Values estimated by a neural network for real and hypothetical materials (not simulated directly)

ML-r²SCAN run on Hf3Nb3Ag4Te2S12 in Pmm2 finished: E_form = -1.1 eV per atom
ML-r2SCAN+rVV10 run on amorphous Ti42Mg32W26 oxide (remark: a learned potential made the glass) finished: density ρ = 4.8 g/cm³
an ML model of the bands' velocities (r2SCAN, with PBEsol's spin-orbit correction) run on orthorhombic Fe3N2 in Pbcm, no. 57 finished: plasma energy ħω_p (r2SCAN) = 1.8 eV
ML-r²SCAN run on Fe–Y–B glass (44 at.% Fe, 23 at.% Y and 33 at.% B) (remark: a learned potential made the glass) finished: density ρ = 5.7 g/cm³
ML-r²SCAN run on amorphous SiO2/HfO2 with an oxide layer of Te (remark: a learned potential made the glass; this method failed a lab check; the HfO2 is largely crystalline) finished: ΔVt = -0.91 V
ML-r²SCAN run on orthorhombic GaSi3C3N in C222_1, no. 20 finished: G = 179 GPa
ML-r²SCAN run on MoRe in Amm2 finished: predicted energy gap = 0.0 eV
ML-r2SCAN and r2SCAN+rVV10 run on CsAcTe2 in R-3m finished: high-frequency dielectric constant = 5.2
ML-r²SCAN run on tetragonal RuPdPt(001) surface in I4mm, no. 107 finished: adsorption energy E_ads of F at the r2SCAN level = 0.3 eV
ML-r²SCAN run on cubic Cu6MgO8 in Fm-3m, no. 225, neutral Mg vacancy (VMg), magnesium-rich environment finished: E_f = 8.0 eV
an ML model of a learned potential run on amorphous Mg–Ge–Sb–Te–Se (4 at.% Mg, 15 at.% Ge, 8 at.% Sb, 60 at.% Te and 13 at.% Se) finished: density ρ = 5.3 g/cm³
ML-r2SCAN with HSE06 band edges run on monoclinic Mg2Ge3O8 in C2/m, no. 12, Ho substitutional on Mg (HoMg), at the allowed chemical potentials that minimize its formation energy (remark: further charges may be stable) finished: formation energy with the Fermi level at midgap = 0.3 eV
ML-r²SCAN run on trigonal BiIr3S6 in P-31c, no. 163 finished: conduction-band effective mass = 0.7 m₀
ML-HSE06 with spin–orbit coupling run on In0.625Al0.375As0.3125P0.6875/Ga0.1875Al0.8125As, (001) orientation, at the in-plane lattice constant of InP (remark: this method failed a lab check) finished: E_c(Al0.8125Ga0.1875As) - E_c(In0.625Al0.375As0.3125P0.6875) = 0.0 eV
ML-r²SCAN run on Ag7CdSc8Ti8Te32 in Fmm2 finished: predicted energy gap = 0.0 eV
ML-r²SCAN run on orthorhombic TeMoO6 in Amm2, no. 38 finished: high-frequency dielectric constant = 4.8